# Learned estimates of DFT results for possibly hypothetical materials (not calculations)

LiCa3SiS3 [P2/c, no. 13] was studied in ML-DFT-r2SCAN, where its predicted band gap E_g equals 1.11 eV.
glassy Sb-Si-Ge (43 at.% Si and 8 at.% Ge, balance Sb) was studied in ML-r2SCAN with HSE06's shift (remark: a learned potential made the glass; this method failed a lab check), where its predicted Tauc-plot optical bandgap equals 0.49 eV.
Within ML-DFT-r2SCAN, Zr28S3N23 [C2/m] is found to have a formation enthalpy of -1.85 eV atom⁻¹.
Within ML-r2SCAN+U, the (010) surface of CrTiF7 [C2221] (from the bulk band edges) is found to have an IP of 9.65 eV.